ML-r2SCAN+U+rVV10 shifted to the HSE06 gap predicts that Rb2NiCoBr6 (P-1) has a long-wavelength Δn of 0.0201. ML-r2SCAN shifted to the HSE06 gap gives Sr2Mn2O4S (Pnma) a long-wavelength Δn of 0.130. ML-r2SCAN+rVV10 shifted to the HSE06 gap predicts that Rb1 Sb1 Se2 (P-1) has a long-wavelength Δn of 0.41. ML-r2SCAN+U shifted to the HSE06 gap predicts that Be1 Co2 O8 P2 (P21/c) has a long-wavelength Δn of 0.0204. ML-r2SCAN shifted to the HSE06 gap predicts that Bi2 Ca6 Cr2 La2 O15 (P63) has a long-wavelength Δn of 0.045. ML-r2SCAN+rVV10 shifted to the HSE06 gap predicts that C22H30O4Pb2Zn2 (P-1) has a long-wavelength Δn of 0.168. ML-r2SCAN+rVV10 shifted to the HSE06 gap predicts that Ba11 Nb6 S28 (P1) has a long-wavelength Δn of 0.095. ML-r2SCAN+rVV10 shifted to the HSE06 gap gives Sr3H24C28S7O18 (P3121) a long-wavelength Δn of 0.212. ML-r2SCAN+rVV10 shifted to the HSE06 gap gives Ca1 Cl3 H3 O1 (Pm) a long-wavelength Δn of 0.044. ML-r2SCAN shifted to the HSE06 gap+SOC predicts that C1 Cl1 P1 Pb1 S1 (Pnma) has a long-wavelength Δn of 0.42. ML-r2SCAN shifted to the HSE06 gap gives Na1 S5 Ti1 Y2 (Cmc21) a long-wavelength Δn of 0.138. ML-r2SCAN shifted to the HSE06 gap predicts that Ba4 Hg2 Mg3 O9 (Cm) has a long-wavelength Δn of 0.084. ML-r2SCAN+rVV10 shifted to the HSE06 gap predicts that Cu3 Ge3 Na1 Ra1 S11 Sr2 (P1) has a long-wavelength Δn of 0.102. ML-r2SCAN shifted to the HSE06 gap predicts that Ca3 K1 O6 Sb1 (R-3c) has a long-wavelength Δn of 0.0172. ML-r2SCAN shifted to the HSE06 gap gives Cd1 O4 Zn3 (Cmmm) a long-wavelength Δn of 0.0085. ML-r2SCAN+rVV10 shifted to the HSE06 gap gives C4H14Cl2NO8Ho (P21) a long-wavelength Δn of 0.035.